Calculated results with some random noise added

approximate HSE predicts that the V_O–Sn_Ga center in indium gallium zinc oxide InGaZnO4 (P2/m, no. 10) (chemically ordered alloy) has an association energy for Sn_Ga^{•} + V_O^{••} → (Sn_Ga–V_O)^{•••} (positive = bound) of -1.9 eV. approximate HSE predicts that the V_O–Ti_Hf center in hafnium oxide HfO2 (Pca2_1, no. 29) has an association energy for EF at midgap (positive = bound) of 0.41 eV. approximate HSE gives the Ge_Si–C_Si center in β-Si3N4 (remark: the host may rearrange around C_Si–Ge_Si(-4); some electrons of C_Si–Ge_Si(-4) may be the host's own; C_Si–Ge_Si(-4) may not be converged) an association energy for C_Si′′ + Ge_Si′′ → (C_Si–Ge_Si)′′′′ (positive = bound) of -0.04 eV. approximate HSE predicts that the Li_Ga–In_Ga center in wurtzite GaN has an association energy for In_Ga^{×} + Li_Ga^{•} → (In_Ga–Li_Ga)^{•} (positive = bound) of 0.1 eV. approximate HSE predicts that O on N's site next to Zn on Al's site in wurtzite AlN (P63mc) has an association energy for O_N^{•} + Zn_Al′ → (O_N–Zn_Al)^{×} (positive = bound) of 0.92 eV. approximate HSE gives the P_Si–As_Si center in α-quartz SiO2 (remark: the host may rearrange around As_Si–P_Si(0)) an association energy for As_Si′ + P_Si^{•} → (As_Si–P_Si)^{×} (positive = bound) of 1.91 eV. approximate HSE gives the N_O–N_O center in C-type Sc2O3 an association energy for N_O^{×} + N_O^{•} → (N_O–N_O)^{•} (positive = bound) of 2.88 eV. approximate HSE gives the In_Ga–Ge_Ga center in β-Ga2O3 (C2/m, no. 12) an association energy for Ge_Ga^{•} + In_Ga^{×} → (Ge_Ga–In_Ga)^{•} (positive = bound) of 0.29 eV.